Estimated by a model fitted to DFT

We ran ML-predicted r²SCAN+rVV10 on Imm2 Cu2SnTe3(010) on an I4/mmm Bi2O2Te(103) substrate (remark: this method failed a lab check: work of separation) and found that its interfacial work of separation is 0.4 J m⁻². When P6222 NbGe2(0001) on P63/mmc MgMoN2(0001) is calculated with ML-predicted r²SCAN+rVV10 (remark: this method failed a lab check: work of separation), the interfacial work of separation is 2 J m⁻². When I4/m Zr5Te4(110) on a C2/m Hf2Te(001) substrate is calculated with ML-predicted r²SCAN+rVV10, the interfacial work of separation is 1.5 J m⁻². When P6/mmm ScB2(0001) on I-42d AgAlTe2(103) is calculated with ML-predicted r²SCAN+rVV10 (remark: this method failed a lab check: work of separation), the interfacial work of separation is 2.2 J m⁻².